Rough figures, taken from calculations and perturbed at random

Crystal  Space group  Case  Method  Remark  Result
bixbyite In2O3  -  complex of magnesium substituting for indium and an interstitial fluorine atom (Mg_In–F_i)  approximate HSE06  Mg_In–F_i can rearrange into a lower defect; F_i can rearrange into a lower defect  pairing energy (Mg_In^- + F_i^0 ⇌ (Mg_In-F_i)^-, positive if bound) 0.62 eV
cubic Y2O3  Ia-3, no. 206  complex of zirconium substituting for yttrium and a vacant oxygen site (ZrY–VO)  approximate HSE06  -  (+/0) level relative to the valence band maximum 5.16 eV
monoclinic ZrO2  P21/c  Cl on O's site next to F on O's site  approximate HSE06  -  (4+/2+) level relative to the valence band maximum 0.16 eV
alpha-quartz SiO2  P3221, no. 154  complex of carbon substituting for silicon and zirconium substituting for silicon (CSi–ZrSi)  approximate HSE06  -  pairing energy (Fermi level in the middle of the gap, positive if bound) 0.78 eV